To the reader: each result here is what a machine-learned model estimates the named functional would give, not a calculation or measurement. Some random noise has been added.

The short answer is that the ML-estimated r²SCAN minimum segregation energy (interface minus semiconductor interior, at the most favourable site) for an extra Mo atom between lattice sites placed at the Ca<sub>5</sub>Ge<sub>3</sub>-on-Si (001) interface (remark: an idealized interface) is about -1.29 eV.
The ML-estimated HSE06 result for the complex binding energy (neutral defects, > 0 is attractive) of the Sn_{Si}-Bi_{Si} associate in 4H-SiC (#186) is 0.4 eV.
This section concerns an interface between Sn and Si (110) containing Au at an interstitial site (remark: an idealized interface), whose segregation energy (energy change on moving the dopant from inside the semiconductor to its most stable interface site) in ML-estimated r²SCAN is -2.7 eV.
What does ML-estimated r²SCAN give for the bulk-to-interface segregation energy of an extra Nb atom between lattice sites at the Pd/Si (001) interface (remark: an idealized interface)? -1.8 eV.
ML-estimated r²SCAN | the Li_i defect at an interface site in the La<sub>5</sub>Si<sub>3</sub>/Si (001) stack (remark: an idealized interface) | minimum segregation energy (interface minus semiconductor interior, at the most favourable site) | -0.5 eV
For reference, the ML-estimated HSE06 interstitial detachment energy (cost of moving the added interstitial far from the cluster, all species neutral) for the Na interstitial held at a vacant site bordered by one Ga in substitutional positions in diamond cubic Si (Fd-3m) is 2.3 eV.
The E<sub>b</sub> (neutral pair from neutral constituents, energy cost of separating the pair) that ML-estimated HSE06 assigns to Cr on Si's site next to interstitial Ta in diamond cubic Si (Fd-3m) is 2.30 eV.
What does ML-estimated HSE06 give for the total binding energy (fully separated minus clustered, neutral charge states throughout) of a dopant-vacancy complex of composition Bi4V in Ge? 5.9 eV.
We consider the Pt (001)/PdCoO<sub>2</sub> (01-12) interface after the addition of Al at 5.8 atoms per nm² (remark: not checked against measurements), for which the ML-estimated r²SCAN work of separation (relaxed, with the impurity staying on whichever surface gives the lower energy) is about 2.1 J m-2.
If ML-estimated HSE06 is used for the Cu interstitial added to a vacancy decorated with four N on adjacent substitutional sites in Ge (remark: all defects neutral), the resulting interstitial trapping energy is about 1.6 eV.
Estimated segregation energy per dopant atom for Ta at an interstitial site at the boundary between Si (110) and a film of Er<sub>3</sub>Si<sub>5</sub> (remark: an idealized interface) (ML-estimated r²SCAN): -2.52 eV.
Q: What is the ML-estimated r²SCAN interfacial segregation energy for RhO<sub>2</sub> (relaxed from COD 1538934) on SiGe (001) with an extra Li atom between lattice sites at the interface (remark: an idealized interface)? A: -1.19 eV.
Modelling W (110) on Sr-terminated SrVO<sub>3</sub> (001) with N at an areal density of 10.3 nm^-2 trapped beneath the film (remark: this method has passed no lab check, and failed one on pairs that react) with ML-estimated r2SCAN+rVV10, one finds that the relaxed interfacial work of separation is 1.6 J m-2.
